Surrogate-model predictions for real and hypothetical materials

formula  space group  case  method  remark  result
amorphous gallium-antimony-selenium-sulfur (15 at.% Ga, 29 at.% Sb, 19 at.% Se and 37 at.% S)  -  -  ML-r2SCAN+D3  a learned potential made the glass  formation energy -0.35 eV per atom
copper aluminum oxide (CuAlO2)  #194  magnesium-on-copper substitution (Mg_Cu)  ML-r2SCAN with HSE06 band edges  further charges may be stable  (0/-) acceptor level above the valence band 3.22 eV
CuGa2Ni  #63  Ga_Ni + Ni_Ga antisite pair, charge: 0  ML-r2SCAN  -  defect formation energy E_form of a closely spaced antisite pair 1.25 eV
Th6Zr5N9  Pm  -  ML-r2SCAN  -  bulk modulus 176 GPa
Br4PaRbS  #148  -  ML-r2SCAN+rVV10  -  hole effective mass m_h* 3.7 m_0
Ag5As2O8SY  #3  -  ML-r2SCAN  -  ε_∞ (r2SCAN) 4.76
O6RuSe2  #14  -  ML-r2SCAN  -  effective mass of electrons 6.3 m_0
bismuth telluride (Bi2Te3)  #12  antimony-on-tellurium substitution (Sb_Te)  ML-HSE06  further charges may be stable  (+/0) donor level above the valence band 0.40 eV
Na2Yb7PuGe7F55  P21  -  ML-r2SCANh  without LO-TO splitting  top zone-centre optical mode 701 cm⁻¹
amorphous Sc37C47H16 at 2.221 g/cm³  -  -  ML-r2SCAN+rVV10  a learned potential made the glass  formation energy -0.39 eV per atom
cubic zirconium molybdate  #198  -  ML-GW (G0W0@r2SCAN)  -  predicted energy band gap 5.62 eV
BaTa6O16  Cm  -  ML-r2SCANh  -  total (electronic + ionic) dielectric constant 45.2
thorium monoselenide (ThSe)  #62  -  ML-HSE06  -  predicted energy band gap 0.00 eV
sodium tetrathiotantalate (Na3TaS4)  #62  -  ML-r2SCAN+rVV10  -  ΔE_f -1.33 eV per atom
Ba4BiO7  #4  -  ML-r2SCAN and HSE06  -  total (electronic + ionic) dielectric constant 19.3
HgSr2Te2  #129  -  ML-r2SCAN and r2SCAN+rVV10  -  ε_inf 8.02
Ag3PtSr4  #25  -  ML-r2SCAN  -  predicted energy band gap 0.00 eV
lithium bifluoride (LiHF2)  #166  -  ML-r2SCAN  -  ε_inf 1.91
Ca5CdO6  #12  lithium-on-calcium substitution (Li_Ca), in the growth that favours it most  ML-r2SCAN with HSE06 band edges  further charges may be stable  midgap formation energy -0.09 eV
AlCdGaP4Si  #7  -  ML-HSEsol  -  ΔE_f -0.43 eV per atom
Hf2Si(101) on YB4(001)  -  -  ML-r2SCAN+rVV10  this method failed a lab check  interfacial work of separation 4.11 J m-2
RhSr6Zn  #38  -  ML-r2SCAN  -  bulk modulus 16.7 GPa
GaRbSi7Te12  #1  temperature: 300  ML-r2SCAN  -  κ_L (avg., isotopically pure, 300 K, r2SCAN-BTE) 0.240 W m⁻¹ K⁻¹
a-Zr24.1La13O53.5N9.4  -  -  ML-r2SCAN  a learned potential made the glass  dielectric constant κ (static) 25.8